Output of a DFT surrogate for possibly hypothetical materials (not calculations)

1. MgGa2O4(001) (spinel structure)–Pt(111) interface: ML-r²SCAN+rVV10 with HSE06 band edges n-type Schottky barrier 2.35 eV
2. Ca2ZrRh2 (I4/mmm): ML-r²SCAN formation energy -0.52 eV/atom